## Al4 As1 Bi1 O13 Pb1 Si1 in No. 14
ML-HSE06 results
estimated band gap E_g: 4.67 eV

## Br12 Cr3 Ga1 in No. 58
ML-HSE06 results
estimated band gap E_g: 2.07 eV

## Ag6 Hf1 S14 Si2 in No. 143
ML-HSE06 results
estimated band gap E_g: 1.21 eV

## Au3(VO4)(OH)6·3H2O in R3m
ML-HSE06+D3 results
estimated band gap E_g: 3.61 eV

## Bi2AcB3O9 in C2/c
ML-HSE06 results
estimated band gap E_g: 4.75 eV

## Be2 Mg1 O8 P2 in No. 147
ML-PBE0 results
estimated band gap E_g: 8.75 eV

## Cl8 Ga2 Gd3 I1 S1 in No. 65
ML-HSE06 results
estimated band gap E_g: 2.81 eV

## Rb2Mg(H2As2Te7)2·2H2O in No. 2
ML-HSE06 results
estimated band gap E_g: 1.27 eV

## Co1 Ga2 O4 in No. 229
ML-HSE06 results
estimated band gap E_g: 3.10 eV

## Ga7 In9 P18 Sr3 in No. 82
ML-HSEsol results
estimated band gap E_g: 1.35 eV

## Ag1 Se3 Sr1 Y1 in No. 6
ML-HSE06 results
estimated band gap E_g: 1.84 eV

## Ca1 Se6 Si1 Y2 in No. 43
an ML model of an optimally tuned hybrid with spin-orbit coupling results
estimated band gap E_g: 3.19 eV